Machine-learning estimates, not calculations

Formula  Method  Remark  Ideal work of separation [J/m²]
Pnma La2TiO5(100) on Fm-3m HgF2(110)  ML-r2SCAN+rVV10  -  2.2
TiH2(101) with a monoclinic MoO2(010) overlayer  ML-r2SCAN+rVV10  -  2.7
Fd-3m LaPt2(111) on Pm-3m TmTl(111)  ML-r2SCAN+rVV10  -  2.9
Pm-3m FeRh(100) on Fm-3m SnF3(100)  ML-r2SCAN+rVV10  this method failed a lab check: work of separation  2
Co2MnGe(110) with a PtGe2(010) overlayer  ML-r2SCAN+rVV10  -  2.8
Cs2SnCl6(110) with a Rb2PtCl6(110) overlayer  ML-r2SCAN+rVV10  -  0.4
Dy(10-11) with a LaZn(110) overlayer  ML-r2SCAN+rVV10  -  1.9
ScAuSn(110) with a CdTe(110) overlayer  ML-r2SCAN+rVV10  -  1.5